These calculated values have been blurred a little, so none is exact.

Result for amorphous Mg₀.₈Nb₀.₂O₁.₁₁N₀.₁₂ in contact with monolayer MoTe₂ (remark: a learned potential made the glass; this method failed its lab check), approximate r2SCAN with hybrid band edges level, valence band offset (VBO, hole barrier): about 1.8 eV.
With the approximate r2SCAN+rVV10 with HSE06 band edges functional, the ΦBp for orthorhombic Ni₂Si(001)/cubic Gd₃Ga₅O₁₂(110) (remark: this method failed a lab check: a barrier's change between two metals on one substrate; 4f levels left out) works out to 3.80 eV.
Next is amorphous Lu₂O₃ in contact with InGaSb₂ (remark: a learned potential made the glass; this method failed its lab check), where approximate r2SCAN with hybrid band edges puts the valence band offset (VBO, hole barrier) at about 3.07 eV.
For the ΦBp of the amorphous ZrO₂/largely disordered Sc₃Os interface, with 4.5 interfacial O atoms per nm² (remark: a learned potential made the glass; doubtful), approximate r2SCAN with HSE06 band edges yields about 4.21 eV.
For a system consisting of ZrRuSi on GaN(0001) (remark: this method failed its lab check), the approximate r2SCAN with HSE06 band edges ΦBp is 2.2 eV.
